Surrogate-model predictions for possibly hypothetical materials (not calculations):

AlxGa1−xP (x = 0.25)/Ge interface, strained to In0.0815Ga0.9185As (001) by ML-HSE06 + SOC (remark: this method failed a lab check) → VBM of Al0.25Ga0.75P relative to Ge -0.96 eV
Al0.25Ga0.75N/In0.1875Al0.5Ga0.3125N on In0.125Ga0.875N(10−10) by ML-HSE06 + SOC (remark: this method failed a lab check) → VBM of Al0.25Ga0.75N relative to In0.1875Al0.5Ga0.3125N 0.05 eV